None of the values below was calculated or measured; each is a machine-learned estimate of what the named method would yield. Some random noise has been added.

With exchange and correlation described by ML-predicted r2SCAN+rVV10, the work of separation (relaxed, with the impurity staying on whichever surface gives the lower energy) for TiN(001) on rhenium diboride-type ReB2(11-20) with an amount of Ti equivalent to 0.42 ML where the two meet (remark: this method has passed no lab check, and failed one on pairs that react) is 3.2 J/m2.
The table lists the ML-predicted r2SCAN+rVV10 work of separation (relaxed, with the impurity staying on whichever surface gives the lower energy) for an overlayer of Au(111) on Ta-ended Ta2N(0001) (ε-Fe2N structure) with Zr at a dose of 1.3e15 cm^-2 at the buried interface (remark: this method has passed no lab check, and failed one on pairs that react) as 3.6 J/m².
ML-predicted r2SCAN | β-YF3-type YF3(010) coated with In(101), with 13.6 B atoms per square nanometre at the boundary (remark: not checked against measurements) | relaxed work of adhesion | about 0.0 J/m²
For a system consisting of Pd(111) on IrO2(110) (rutile structure) with N at 3.8 atoms per nm² trapped beneath the film (remark: this method has passed no lab check, and failed one on pairs that react), the ML-predicted r2SCAN+rVV10 impurity-modified work of separation is 1.98 J/m2.
Based on ML-predicted r2SCAN, the separation energy per unit area (after relaxation, impurity kept on the side that minimizes the energy) for a layer of Au(111) on a substrate of RuO2(110) (rutile structure) with O at 10.2 atoms per nm² sandwiched between them (remark: not checked against measurements) is estimated at 0.5 J/m².
In the case of a film of Ir(111) on ilmenite-type ZnTiO3(0001) with O at 6.8 atoms per nm² at the interface (remark: not checked against measurements), the work of adhesion (energy per area to part the interface into relaxed surfaces, leaving the impurity where the energy is lower) from ML-predicted r2SCAN is 0.2 J/m2.
Here the film-substrate work of separation (including relaxation, with the impurity remaining on the surface where it is more stable) for Cd(0001)/polar orthorhombic hafnia-type ZrO2(100) with 9.1 atoms of B per square nanometre between film and substrate (remark: not checked against measurements) is given by ML-predicted r2SCAN as 0.3 J/m2.
For a film of Ba(110) on B-ended aluminium diboride-type VB2(0001) with B at a coverage of 1.50 ML at the interface (remark: this method has passed no lab check, and failed one on pairs that react), ML-predicted r2SCAN+rVV10 gives the relaxed interfacial work of separation as 2.50 J/m2.
For the work of separation (relaxed, with the impurity staying on whichever surface gives the lower energy) of the W(110)/Hf-ended SrHfO3(101) (orthorhombic perovskite structure) interface with 7.5 B atoms per square nanometre (remark: not checked against measurements), ML-predicted r2SCAN yields about 1.5 J/m².
The ML-predicted r2SCAN+rVV10 prediction for the relaxed film-substrate work of separation of a layer of Ni(111) on a substrate of cubic perovskite-type KTaO3(110) with O at an areal density of 12.3 nm^-2 sandwiched between them (remark: this method failed a lab check: a work of adhesion's change between two substrates) is 0.8 J/m2.
